Surrogate-model predictions

corundum (Al2O3), nearest-neighbor C_O–Cu_Al pair
functional: estimated HSE06
remark: shallow levels aren't counted
transition level ε(2+/1+) measured from the VBM: 2.81 eV

monoclinic HfO2 (P21/c), W on Hf's site next to W on Hf's site
functional: ML-predicted HSE06
binding energy E_b (isolated defects minus complex) for (W_Hf-W_Hf) (q = -3) from W_Hf (q = -1) + W_Hf (q = -1) + e⁻: 0.33 eV

4H-CSi, nearest-neighbor Pt_C–S_Si pair
functional: ML-predicted HSE06
binding energy E_b (isolated defects minus complex) for (Pt_C-S_Si) (q = +3) from Pt_C (q = +1) + S_Si (q = +2): 0.2 eV

monoclinic O2Zr (P21/c, #14), nearest-neighbor Nb_Zr–W_Zr pair
functional: ML-HSE06
binding energy E_b (isolated defects minus complex) for neutral pair from neutral constituents: 0.09 eV